Estimates, from a fitted model

# ML-estimated Debye temperature θ_D [K]; ML-estimated formation enthalpy [eV/atom]
LiPt2Ge 217 -0.63
ZrRhP 441 -1.36
Ba2Na5O6 (space group P-31m) 357 -1.82
Sn0.99Hf0.01O2 553 -2.02
Cr0.9Fe1.1As 360 -0.22
Re3Sb7 288 0.02
TlBiO3 237 -0.97
YSnPt 264 -1.11
Nb0.01Mo0.99 455 -0.02
La0.78Ce0.22Sn3 204 -0.62
BaPrNiO4 (space group I4/mmm) 354 -2.65
W2S2O7 245 -1.63
Ag3NbTe2Se2 157 -0.36
Ba5Ga4Bi5 154 -0.76
Ge3Rh 347 -0.25
Sc5Si3P 491 -1.06
NbNiGe 392 -0.52
ZnAs2W3O15 343 -1.89
SrPr2Te4 183 -1.75
Au5Si3 203 -0.04
LaNi2P0.41Ge1.59 329 -0.77
Pr3NiPt5Au3 213 -0.76
Cs4GeTe4 110 -1.00
SmCuNiO4 418 -2.05